Approximate values: calculated results with some random noise added.

The table lists the approximate r2SCAN+rVV10 with HSE06 band edges hole barrier from the lower sheet into the upper for ZrSSe on SnS (remark: unreliable, as it has next to no gap; this method failed a lab check: barrier for holes) as 0.33 eV.
The entry for migration of the Co interstitial in corundum Al2O3 (R-3c, No. 167, q=+3) (remark: At the highest saddle the closed shell isn't the lowest electronic state; If the spin changes on the way, to 4 unpaired electrons, the barrier in r2SCAN in the smaller cell could be as low as 4.15 eV; If the spin changes on the way, to 2 unpaired electrons, the barrier in r2SCAN could be as low as 3.87 eV; If the spin changes on the way, to 2 unpaired electrons, the barrier in HSE06 could be as low as 3.60 eV) records the approximate r2SCAN migration barrier (along [0 0 1]) as about 4.95 eV.
The approximate HSE06 data give the binding energy (positive if they attract) (Fermi level at the conduction band's bottom) for a N antisite on the O site paired with a N antisite on the O site (N(O)–N(O)) in sinoite (Si2N2O) as about -0.4 eV.
For the hole barrier from the lower sheet into the upper of HfNBr on SnS (remark: this method failed a lab check: barrier for holes), approximate r2SCAN+rVV10 with HSE06 band edges yields 2.03 eV.
Property: hole barrier from the first layer into the second; system: the junction between MgTe and HgMgTe (Hg fraction 0.3125) on a (110) CdTe substrate; approximate HSE06+SOC value: -0.42 eV.
If approximate HSE06 is used for Ca on Hf's site next to a vacancy of O in monoclinic HfO2 (P21/c), the resulting metastable transition level below conduction band (+1/0) is 5.20 eV.
For the electron barrier of Pm-3m PdCu3(110) on F-43m CdS(110) (remark: this method failed a lab check: a barrier's change between two metals on one substrate), approximate r2SCAN+rVV10 with HSE06 band edges yields 0.13 eV.
System: Ti on Zr's site next to Y on Zr's site in monoclinic ZrO2 (P21/c); functional: approximate HSE06; binding energy (positive if they attract) (between neutral defects): 0.8 eV.
For Au migration by the interstitial mechanism in Ga2O3 (C2/m, β-phase, charge +1), the approximate r2SCAN upper bound on the migration barrier (within the (2 0 -1) plane) is about 2.34 eV.
The approximate r2SCAN top of the highest hop in which the guest moves for Al migration by the vacancy mechanism in GaP (F-43m, zinc-blende, on Ga's site, paired with a vacancy of Ga, charge -3) is about 2.31 eV.
Our approximate r2SCAN estimate of the lowest energy found relative to the nearest pair (charge -1, 4.71 Å apart) for substitutional C paired with substitutional B (C(Ge)–B(Ge)) in Ge is -0.4 eV.
When a Mo Σ3(111) grain boundary with a vacancy at the tight site is treated with approximate r2SCAN (Ansatz, on a learned potential's structure, mesh ang: 23), the segregation energy per defect is about -3.2 eV.
If you need the energy relative to the main interface site (in place of As, in the second atomic layer of GaAs) for Te in place of As at the interface of Al0.25Ga0.75As on GaAs(001) (1.56×10¹⁴ per cm²), approximate r2SCAN gives about 0.03 eV.
The segregation energy from the bulk obtained with approximate HSE06 (Ansatz, unrelaxed, k points: 2) for P_Ge in the amorphous layer of the a-Ti0.50(Si,Ge)0.50/Si0.5Ge0.5 contact (sample 3, site 3, neighbors: 5 Ti + 2 Ge) is -1.6 eV.
As for In substituting for Ge or Si at the Si0.75Ge0.25/Si(110) heterointerface (1.19×10¹⁴ cm⁻²) (remark: the alloy is an ordered stand-in), the segregation energy (from the interior of Si0.75Ge0.25) with approximate r2SCAN comes out at about -0.07 eV.
Evaluating the energy relative to the main interface site (in place of Si, in the interior of Si0.5Ge0.5) for Zn in place of Ge or Si at the interface of Si0.5Ge0.5 on Si(001) (1.69×10¹⁴ per cm²) (remark: the alloy is an ordered stand-in) with approximate r2SCAN gives about 0.0 eV.
At the approximate HSE06 level, the transition level below conduction band (0/-1) for Al on Ga's site next to C on N's site in wurtzite GaN (P63mc) is about 2.42 eV.
